Estimates, from a fitted model

For each compound: ML-estimated band gap [electron volts]; ML-estimated bulk modulus K [gigapascals]
Li2S3Se: 2.21, 28.6
CsCa0.96Tm0.04Cl3: 7.96, 24.4
AgHgSeBr: 2.04, 22.5
Pr0.5La0.5WN3: 1.34, 157
BaLu2O4: 4.98, 125
Ag0.96Na0.04BiI4: 1.72, 15.1
CaCu1.9Li0.1GeS4: 2.49, 68
Ba2Nb2Co2Se2F7: 1.29, 53
Na3Ta2CuS11: 1.89, 25.0
Ca4As2O9 (P2_1/c, #14): 5.00, 83
GaZr4S8: 1.07, 74
Ga6Hg3SeS13: 2.56, 47.1
CrS0.5Se0.5Br: 1.36, 19.8
Na2ZnGeSe4: 2.38, 28.6
SrCu2GeO4: 2.26, 87
CI2.8Ag1.2: 2.40, 14.1